At the ML-r²SCAN+rVV10 level, a monoclinic ScGeNbO$_5$(0 1 0) slab (Cc) shows a surface energy of 0.97 J/m².

According to ML-r2SCAN, a (1 7 0) slab of orthorhombic La$_3$Cu$_2$Zn$_3$ intermetallic (Cmcm) has a surface energy of 0.92 J/m².

At the ML-r²SCAN+rVV10 level, an orthorhombic lithium cadmium aluminum phosphide LiCdAlP$_2$(0 1 1) slab (I2$_1$2$_1$2$_1$) shows a surface energy of 0.87 J/m².

According to ML-r2SCAN, a monoclinic DyGa$_2$O$_4$F(1 0 1) slab (P2$_1$/c) has a surface energy of 1.16 J/m².

At the ML-r²SCAN+rVV10 level, a rhombohedral ordered TiTe$_{1.5}$S$_{0.5}$(10$\bar{1}$1) slab (R$\bar{3}$) shows a surface energy of 0.33 J/m².

At the ML-r2SCAN level, the (31-1) surface of Sn5N2 (C2/c) shows a surface energy of 0.37 J/m².

At the ML-r2SCAN level, a tetragonal radium tin oxide Ra$_2$SnO$_4$(1 1 0) slab (I4/mmm) shows a surface energy of 0.90 J/m².

According to ML-r²SCAN+rVV10, an orthorhombic BiGeSe$_4$(0 0 1) slab (P2$_1$2$_1$2) has a surface energy of 0.19 J/m².

According to ML-PBEsol, an orthorhombic molybdenum niobium carbide Mo$_2$NbC(0 1 0) slab (Cmcm) has a surface energy of 2.81 J/m².

At the ML-r²SCAN+rVV10 level, a rhombohedral lutetium copper zinc telluride LuCuZnTe$_3$(01$\bar{1}$2) slab (R3m) shows a surface energy of 0.50 J/m².

According to ML-r2SCAN, a triclinic Tm$_4$Cu$_4$In$_8$Te$_{15}$Se(1 1 1) slab (P1) has a surface energy of 0.36 J/m².

At the ML-r2SCAN level, a (0 0 1) slab of tetragonal SrGa$_2$Al$_2$ intermetallic (I4/mmm) shows a surface energy of 0.96 J/m².